{"compound": "trigonal Sr4CaLa3Os8", "space_group": "P-3m1", "method": "ML-DFT (r2SCAN)", "bulk modulus [GPa]": 45.7}